At the ML-r2SCAN level, the (113) surface plane of Ca-Au-Sn compound Ca2AuSn3 (Fmmm, no. 69) shows a work function of 3.91 eV.
At the ML model of the study of a defect (r2SCAN+rVV10, against HSE06's band edges) level, interstitial H in BiOS (I4/mmm) (remark: further charges may be stable) shows a defect's formation energy in mid-gap, under the growth that favours it of 1.17 eV.
At the ML-r2SCAN level, the (201) surface of Nd2Ni2Cd (P4/mbm) shows a surface energy of 1.02 J/m².
At the ML-r2SCAN level, the (10-10) surface plane of Pt-Tl compound PtTl (P6_3/mmc, no. 194) shows a work function of 3.99 eV.
At the ML-r2SCAN with HSE06 band edges level, the PtIn2/GaN (10-10) contact (remark: this method failed a lab check) shows an electron barrier of 1.42 eV.
At the ML-r2SCAN+rVV10 level, P3H15C5S2O5 (P-1, no. 2) shows an energy of formation of -0.57 eV per atom.
At the ML-r2SCAN+rVV10 with HSE06 band edges level, Eu_{Sr} in strontium arsenide Sr3As2 (Cmcm, no. 63) (in the growth that favours it most) (remark: further charges may be stable) shows a formation energy with Fermi level in mid gap of 0.23 eV.
At the ML-r2SCAN level, OsIr2Ge (Cmcm) shows a plasma frequency of 4.15 eV.
At the ML-r2SCAN level, the Li-Ni-Sn compound LiNiSn (P-62m, no. 189) shows a plasma frequency of 4.42 eV.
At the ML-r2SCAN level, Ba2Ra3P3Ru (P2_1/c, no. 14) shows a mean linear thermal expansion at 300 K of 15.2 ppm/K.
According to ML-r2SCAN, ordered Ba0.25Ca0.75O (C2/m, no. 12) has a shear modulus of 57 GPa.
According to ML-GW (G0W0 from HSE06), the strontium aluminum arsenide SrAl2As2 (P2/m, no. 10) has a predicted band gap of 1.42 eV.
According to ML-r2SCAN+rVV10 with HSE06 band edges, SrMg (111)/Ba2PbO4 (001) (remark: this method failed a lab check) has an electron barrier of -0.28 eV.
According to ML-evGW0, AgGaSe2 (R-3) has a predicted band gap of 1.92 eV.
At the ML-r2SCAN with HSE06 band edges level, the PdGe/AlGaAs2 (110) contact (remark: this method failed a lab check) shows an electron barrier of 1.01 eV.
At the ML-HSE06 + spin-orbit coupling level, the In0.25Al0.125Ga0.625As/Hg0.0625Zn0.9375S0.5625Te0.4375 heterojunction, coherently strained to (001)-oriented ZnTe (remark: this method failed a lab check) shows a hole barrier from the first layer into the second of 0.41 eV.
At the ML-HSE06 + spin-orbit coupling level, the AlP/Ga0.875Al0.125As heterojunction, coherently strained to (001)-oriented GaAs (remark: this method failed a lab check) shows a hole barrier from the first layer into the second of -0.86 eV.
According to ML-r2SCAN, the calcium copper zinc oxide Ca7CuZn8O16 (Pmn2_1, no. 31) (remark: without LO-TO splitting) has a top optical phonon of 623 cm⁻¹.
At the ML-HSE06 on a learned potential's paths level, strontium vacancy migration in layered perovskite Sr2Nb2O7 (Cmc2_1, no. 36) (ion charge: 2, path: the easiest) shows a migration barrier of 2.30 eV.
According to ML-r2SCAN, BaLaYZrO6 (Pc) has a static permittivity of 31.6.
According to ML-r2SCAN, the (113) surface plane of Ni-Pd-Cd compound NiPd2Cd (P4/mmm, no. 123) has a work function of 4.45 eV.
According to ML-r2SCAN+rVV10, WTe2 (001) on a ZnCN2 (110) substrate (remark: this method failed a lab check) has a work of separation of 0.27 J/m².
According to ML-r2SCAN, neutral Va_{Os} in Er-Y-Os compound ErY2Os4 (Cmcm, no. 63) (Os-rich) has a defect formation energy of 1.27 eV.
At the ML-r2SCAN+rVV10 with HSE06 band edges level, P6/mmm BaAg5(11-21) on P4/nmm LaSF(001) (remark: this method failed a lab check) shows an electron barrier of -0.24 eV.
According to ML-r2SCAN+rVV10 with HSE06 band edges, monolayer GeSe contacted by Mo (110) (remark: this method failed a lab check) has an electron barrier of 0.96 eV.
At the ML-r2SCAN+rVV10 level, the (100) surface plane of rubidium magnesium silver arsenide Rb2MgAgAs5 (P2_1/c, no. 14) shows a surface energy of 0.32 J/m².
At the ML-r2SCAN, from the Fermi surface level, the lead yttrium nitride Pb2Y4N3 (Fd-3m, no. 227) shows a mean plasma frequency of 2.96 eV.
According to ML-r2SCAN+rVV10 with HSE06 band edges, Pnma PbBi2S4(001) on Fd-3m Y2Ti2O7(100) has a valence offset (film less substrate) of 1.89 eV.
At the ML-r2SCAN+rVV10 level, the K-In-Bi compound KIn2Bi (Pmma, no. 51) shows a bulk modulus of 25.1 GPa.
According to ML-r2SCAN+rVV10, from the Fermi surface, NbV2Se6 (C2/m) has a mean plasma frequency of 1.57 eV.
At the ML-r2SCAN level, the silver cadmium tin sulfide Ag2CdSnS4 (R32, no. 155) shows a bulk modulus of 53 GPa.
At the ML-r2SCAN level, the (0001) surface of ScCu8In3 (R3m) shows a work function of 4.44 eV.